ScGa5Mg6 in Cmmm, #65 by ML-r2SCAN -> predicted energy band gap 0.00 eV
Mg2GaAsN4 in Pmn21, neutral N vacancy, N-rich by ML-r²SCANh -> E_form 2.57 eV